Please note that all values here are machine-learned estimates of the indicated method's results, not actual calculations or measurements. Some random noise has been added.

For the Sn4V cluster in germanium, ML-estimated HSE06 gives the total binding energy (neutral cluster relative to all its separate neutral parts, positive if bound) as about 2.3 eV.
Modelling one N atom in an interstitial position paired with interstitial Au at nearest-neighbour distance in monoclinic ZrO2 with ML-estimated HSE06, one finds that the neutral-state binding energy is about 1.4 eV.
Our ML-estimated HSE06 estimate of the total binding energy (neutral cluster relative to all its separate neutral parts, positive if bound) for a dopant-vacancy complex of composition Mg3BV in Ge is 2.4 eV.
According to ML-estimated HSE06, the pair binding energy (neutral charge states, negative if unbound) for Si at a site normally held by Se in the first coordination shell of Re substituting for W in monolayer WSe2 equals 1.2 eV.
